Calculated results with some random noise added

We ran approximate HSE06 on a defect pair of a substitutional P impurity and a substitutional O impurity (P_C–O_C) in cubic diamond (carbon) and found that its association energy (> 0 is attractive) for neutral pair from neutral constituents is 3.69 eV.

We ran approximate HSE06 on a defect pair of an interstitial H atom and an interstitial H atom (H_i–H_i) in monoclinic hafnia and found that its association energy (> 0 is attractive) for H_i (q = -1) + H_i (q = +1) → (H_i-H_i) (q = 0) is 1.14 eV.

We ran approximate HSE06 on a defect pair of O substituting for N and In substituting for Ga (O_N–In_Ga) in hexagonal gallium nitride and found that its association energy (> 0 is attractive) for neutral pair from neutral constituents is 0.15 eV.

When a defect pair of the W vacancy and Re substituting for W (V_W–Re_W) in 2H-tungsten diselenide is calculated with approximate HSE06 (remark: the donor level of Re_W is probably too deep), the association energy (> 0 is attractive) for neutral pair from neutral constituents is 0.92 eV.

We ran approximate HSE06 on a defect pair of an interstitial F atom and C substituting for Si (F_i–C_Si) in low quartz (silica) (remark: C_Si–F_i can rearrange into a lower defect; F_i can rearrange into a lower defect) and found that its association energy (> 0 is attractive) for C_Si (q = 0) + F_i (q = -1) + e⁻ → (C_Si-F_i) (q = -2) is -0.62 eV.

We ran approximate HSE06 on an oxygen divacancy (V_O–V_O) in magnesium oxide (MgO) in Fm-3m and found that its association energy (> 0 is attractive) for V_O (q = +2) + V_O (q = +2) → (V_O-V_O) (q = +4) is -1.42 eV.

When a defect pair of an interstitial O atom and B substituting for C (O_i–B_C) in 4H-silicon carbide is calculated with approximate HSE06, the association energy (> 0 is attractive) for neutral pair from neutral constituents is 1.84 eV.

When a defect pair of the In vacancy and antisite Zn on the Ga sublattice (V_In–Zn_Ga) in IGZO (InGaZnO4) in P2/m (compositionally ordered alloy) is calculated with approximate HSE06 (remark: Zn_Ga–v_In(0) can rearrange into a lower defect; the host may rearrange around Zn_Ga–v_In(0); Zn_Ga–v_In can rearrange into a lower defect; the host may rearrange around v_In(0)), the association energy (> 0 is attractive) for Zn_Ga (q = 0) + V_In (q = 0) → (Zn_Ga-V_In) (q = 0) is 0.67 eV.

When N on O's site next to Zr on Al's site in α-Al2O3 in R-3c is calculated with approximate HSE06, the association energy (> 0 is attractive) for N_O (q = +1) + Zr_Al (q = +1) → (N_O-Zr_Al) (q = +2) is -0.33 eV.

We ran approximate HSE06 on a defect pair of La substituting for Zr and Hf substituting for Zr (La_Zr–Hf_Zr) in baddeleyite (zirconium dioxide) and found that its association energy (> 0 is attractive) for Fermi level in the middle of the gap is -0.02 eV.

When a defect pair of O substituting for N and Ga substituting for Al (O_N–Ga_Al) in 2H-aluminum nitride is calculated with approximate HSE06, the association energy (> 0 is attractive) for Ga_Al (q = 0) + O_N (q = -1) → (Ga_Al-O_N) (q = -1) is 0.93 eV.

When a defect pair of the O vacancy and Sr substituting for La (V_O–Sr_La) in rhombohedral LAO in R-3c is calculated with approximate HSE06, the association energy (> 0 is attractive) for Sr_La (q = -1) + V_O (q = +2) → (Sr_La-V_O) (q = +1) is 0.57 eV.

We ran approximate HSE06 on a defect pair of Hf substituting for Y and Ge substituting for Y (Hf_Y–Ge_Y) in cubic yttria and found that its association energy (> 0 is attractive) for neutral pair from neutral constituents is 3.11 eV.

When a defect pair of N substituting for O and Ag substituting for Zn (N_O–Ag_Zn) in wurtzite zinc oxide in P63mc is calculated with approximate HSE06, the association energy (> 0 is attractive) for Ag_Zn (q = 0) + N_O (q = 0) → (Ag_Zn-N_O) (q = 0) is 0.57 eV.

When a defect pair of W substituting for Mo and C substituting for S (W_Mo–C_S) in 2H-molybdenum disulphide in P63/mmc is calculated with approximate HSE06, the association energy (> 0 is attractive) for neutral pair from neutral constituents is -0.54 eV.

We ran approximate HSE06 on a defect pair of Zn substituting for In and C substituting for P (Zn_In–C_P) in ZB indium phosphide (remark: C_P–Zn_In(+2) can rearrange into a lower defect; the host may rearrange around C_P–Zn_In(+2)) and found that its association energy (> 0 is attractive) for C_P (q = -1) + Zn_In (q = -1) + 4 h⁺ → (C_P-Zn_In) (q = +2) is 0.25 eV.

We ran approximate HSE06 on a vacancy of O next to a vacancy of O in wurtzite BeO in P63mc and found that its association energy (> 0 is attractive) for neutral pair from neutral constituents is 0.16 eV.

When a defect pair of Ta substituting for W and C substituting for S (Ta_W–C_S) in 2H-tungsten disulfide in P63/mmc is calculated with approximate HSE06, the association energy (> 0 is attractive) for C_S (q = -1) + Ta_W (q = -1) → (C_S-Ta_W) (q = -2) is -0.97 eV.

We ran approximate HSE06 on an oxygen divacancy (V_O–V_O) in cubic scandia in Ia-3 and found that its association energy (> 0 is attractive) for V_O (q = -1) + V_O (q = 0) → (V_O-V_O) (q = -1) is 0.47 eV.

When a defect pair of K substituting for Sn and K substituting for Sn (K_Sn–K_Sn) in romarchite (tin monoxide) is calculated with approximate HSE06, the association energy (> 0 is attractive) for neutral pair from neutral constituents is 0.01 eV.

We ran approximate HSE06 on Be on Ga's site next to Ga on Sb's site in zinc-blende GaSb in F-43m (remark: Ga_Sb(0) may not be converged) and found that its association energy (> 0 is attractive) for Be_Ga (q = -1) + Ga_Sb (q = 0) → (Be_Ga-Ga_Sb) (q = -1) is 0.27 eV.

We ran approximate HSE06 on a defect pair of W substituting for Hf and Si substituting for Hf (W_Hf–Si_Hf) in HZO (HfZrO4) in Pc (compositionally ordered alloy) (remark: some electrons of Si_Hf–W_Hf(-6) may be the host's own; Si_Hf–W_Hf(-6) may not be converged; the host may rearrange around Si_Hf–W_Hf(-6); some electrons of Si_Hf(-2) may be the host's own; some electrons of W_Hf(-4) may be the host's own) and found that its association energy (> 0 is attractive) for Si_Hf (q = -2) + W_Hf (q = -4) → (Si_Hf-W_Hf) (q = -6) is -0.62 eV.

We ran approximate HSE06 on C on O's site next to interstitial H in bixbyite In2O3 in Ia-3 (remark: the host may rearrange around C_O–H_i(+3)) and found that its association energy (> 0 is attractive) for C_O (q = +2) + H_i (q = +1) → (C_O-H_i) (q = +3) is 0.25 eV.

We ran approximate HSE06 on a defect pair of a substitutional Ga impurity and a substitutional B impurity (Ga_Ge–B_Ge) in alpha-germanium and found that its association energy (> 0 is attractive) for neutral pair from neutral constituents is -0.32 eV.

We ran approximate HSE06 on a defect pair of the Ge vacancy and Si substituting for Ge (V_Ge–Si_Ge) in alpha-quartz germania in P3121 (remark: Si_Ge–v_Ge(0) has rearranged away from the named sites; the host may rearrange around Si_Ge–v_Ge(0); Si_Ge–v_Ge can rearrange into a lower defect; v_Ge can rearrange into a lower defect) and found that its association energy (> 0 is attractive) for Si_Ge (q = 0) + V_Ge (q = 0) → (Si_Ge-V_Ge) (q = 0) is -0.1 eV.

When a defect pair of the Ga vacancy and C substituting for As (V_Ga–C_As) in zincblende gallium arsenide in F-43m is calculated with approximate HSE06 (remark: C_As–v_Ga(0) can rearrange into a lower defect; the host may rearrange around C_As–v_Ga(0); C_As–v_Ga can rearrange into a lower defect; v_Ga can rearrange into a lower defect), the association energy (> 0 is attractive) for Fermi level at the valence band maximum is 0.02 eV.

We ran approximate HSE06 on Au on Si's site next to interstitial Li in diamond cubic Si in Fd-3m and found that its association energy (> 0 is attractive) for Au_Si (q = -1) + Li_i (q = +1) + e⁻ → (Au_Si-Li_i) (q = -1) is 1.07 eV.

We ran approximate HSE06 on a copper divacancy (V_Cu–V_Cu) in cuprite copper(I) oxide (remark: the host may rearrange around v_Cu(0)) and found that its association energy (> 0 is attractive) for neutral pair from neutral constituents is 0.25 eV.

When a defect pair of Si substituting for Ga and Hf substituting for Ga (Si_Ga–Hf_Ga) in β-gallium(III) oxide in C2/m is calculated with approximate HSE06, the association energy (> 0 is attractive) for Fermi level at the conduction band minimum is 0.04 eV.

We ran approximate HSE06 on a defect pair of Si substituting for B and O substituting for N (Si_B–O_N) in hexagonal boron nitride and found that its association energy (> 0 is attractive) for O_N (q = +1) + Si_B (q = +1) → (O_N-Si_B) (q = +2) is -0.57 eV.

When a defect pair of Si substituting for La and Hf substituting for La (Si_La–Hf_La) in A-type lanthana is calculated with approximate HSE06 (remark: Hf_La–Si_La(-2) has rearranged away from the named sites; the host may rearrange around Hf_La–Si_La(-2)), the association energy (> 0 is attractive) for Hf_La (q = -1) + Si_La (q = -1) → (Hf_La-Si_La) (q = -2) is 1.05 eV.